Approximate values from a learned model for real and hypothetical materials (not simulated directly)

At the ML-r2SCAN+rVV10 with HSE06 band edges level, monolayer SnS2 on PtTe2 (remark: this method failed a lab check) shows an electron barrier of 0.22 eV.